Estimated by a model fitted to DFT

## 4H-silicon carbide, B substitutional on Si adjacent to a Mg substitutional on Si
ML-estimated HSE06 results
binding energy (> 0 is attractive) for (B_{Si}–Mg_{Si})⁻³ formed from B_{Si}⁻¹ + Mg_{Si}⁻²: -0.86 eV

## monoclinic hafnium oxide (P2_1/c), Na substitutional on Hf adjacent to a P substitutional on O
ML-predicted HSE06 results
binding energy (> 0 is attractive) for (Na_{Hf}–P_{O})⁺⁴ formed from Na_{Hf}⁻¹ + P_{O}⁺⁵: 5.1 eV

## diamond cubic silicon (Fd-3m), substitutional Ag impurity adjacent to a substitutional Pd impurity
ML-predicted HSE06 results
binding energy (> 0 is attractive) for (Ag_{Si}–Pd_{Si})⁰ formed from Ag_{Si}⁰ + Pd_{Si}⁰: 1.58 eV